Estimates for ideal, clean interfaces

ML-predicted r²SCAN+rVV10 run on I-42m Zr3GeO8(001) on Pnma Sr3SiO(010) finished: work of separation = 1.76 J/m²
ML-predicted r²SCAN+rVV10 run on P2_1/m ZrTe3(001)/Fd-3m Ti2C(100) finished: work of separation = 2.05 J/m²
ML-predicted r²SCAN+rVV10 run on P63/mmc Ti(10-10) on Pnma Mg2SiO4(100) (remark: this method failed a lab check: work of separation) finished: work of separation = 2.08 J/m²
ML-predicted r²SCAN+rVV10 run on Pmmn RuB2(110)/P6_3/mmc K3Bi(10-10) (remark: this method failed a lab check: work of separation) finished: work of separation = 0.85 J/m²
ML-predicted r²SCAN+rVV10 run on I4/mcm Ta2Ni(211)/I4/mmm TaNi2(110) finished: work of separation = 4.87 J/m²
ML-predicted r²SCAN+rVV10 run on Pm-3m YbHg(110)/P6/mmm MgB2(0001) finished: work of separation = 3.13 J/m²
ML-predicted r²SCAN+rVV10 run on Pm-3m FeNi3(110)/Pnma Co2Si(001) finished: work of separation = 5.52 J/m²
ML-predicted r²SCAN+rVV10 run on P4mm BaTiO3(110)/I-42d CuGaSe2(110) finished: work of separation = 1.11 J/m²
ML-predicted r²SCAN+rVV10 run on Pm-3n V3Ge(110)/I4/mmm Ca4As2O(001) (remark: this method failed a lab check: work of separation) finished: work of separation = 1.63 J/m²
ML-predicted r²SCAN+rVV10 run on Rh(111) on top of wurtzite-structured ZnO(11−20) (remark: this method failed a lab check: a work of adhesion's change between two substrates) finished: work of separation = 1.69 J/m²
ML-predicted r²SCAN+rVV10 run on Pm-3m NdZn(111)/P-3m1 Ni2In3(01-11) finished: work of separation = 2.29 J/m²
ML-predicted r²SCAN+rVV10 run on P6_3/mmc Be(10-10)/Fm-3m Cs2TeBr6(111) (remark: this method failed a lab check: work of separation) finished: work of separation = 0.59 J/m²